formula & space group & system & theory & result \\
\hline
Si$_{5}$Ge$_{2}$S$_{16}$ & P-1, no. 2 & T = 300 K & ML-r²SCAN & median phonon MFP for thermal transport 23.6 nm \\
Ca$_{2}$Ga$_{3}$Ge & Fmmm, no. 69 & - & ML-r²SCAN & interband contribution to ε$_{2}$ at 1 eV 9.7 \\